Rough figures, taken from calculations and perturbed at random.

Our approximate r²SCAN+rVV10 with HSE06 band edges estimate of the valence band offset E$_v$(Mo$_{0.25}$W$_{0.75}$S$_2$) − E$_v$(MoTeSe) for a MoTeSe/Mo$_x$W$_{1-x}$S$_2$ (x = 0.25) van der Waals heterostructure (remark: this method failed a lab check: barrier for holes) is about 0.04 eV.
The conduction band offset E$_c$(SrBiO$_3$) − E$_c$(CdSe) for P21/c SrBiO3(10-1) on F-43m CdSe(110), according to approximate r²SCAN+rVV10 with HSE06 band edges, is about 0.55 eV.
For the pair binding energy (> 0 is attractive) for C$_{P}^{-}$ + Va$_{In}^{0}$ + 4 h⁺ → (C$_{P}$-Va$_{In}$)$^{3+}$ of C on P's site next to a vacancy of In in zinc-blende InP (F-43m) (remark: C_P–v_In(+3) can rearrange into a lower defect; C_P–v_In can rearrange into a lower defect; v_In(0) can rearrange into a lower defect; the host may rearrange around v_In(0); v_In can rearrange into a lower defect), approximate HSE yields 2.57 eV.
Our approximate r²SCAN+rVV10 with HSE06 band edges estimate of the E$_F$ − E$_v$ at the interface for Au(111) on a Ho$_2$O$_2$Se(0001) substrate (remark: this method failed a lab check: a barrier's change between two metals on one substrate; 4f levels left out) is 0.8 eV.
For reference, the approximate HSE E(solute at interface) − E(solute in bulk InP) for B replacing Al or In at the interface of In$_{0.5}$Al$_{0.5}$As grown on InP(001) (1.43×10¹⁴/cm²) is about -0.1 eV.
Modelling a vacant B site (VB) in cubic BAs with approximate HSE, one finds that the E$_{CBM}$ - E(2-/3-) is -0.15 eV.
Approximate HSE shift in band alignment of In$_{0.25}$Ga$_{0.75}$N with respect to GaN for Fe replacing Ga or In at the interface of In$_{0.25}$Ga$_{0.75}$N grown on GaN(0001) (2.85×10¹⁴/cm²) (remark: a nearly equal site gives another shift): 0.0 eV.
The approximate r²SCAN (Ansatz, relaxing) value of the mean segregation energy ΔE$_{seg}$ per point defect for a (10$\bar{1}$1) grain boundary in ruthenium with carbon occupying interstice 3 and replacing the host atom at the compressed site is -0.8 eV.
As for Sr on Hf's site next to a vacancy of O in HfZrO4 (Pc, an ordered alloy), the E(-/2-) - E$_{VBM}$ with approximate HSE comes out at 5.4 eV.
